Calculated results with some random noise added

hexagonal La2O3 (P-3m1), Hf on La's site next to a vacancy of O by approximate hybrid DFT (HSE06) => transition level ε(2-/3-) measured from the VBM 5.09 eV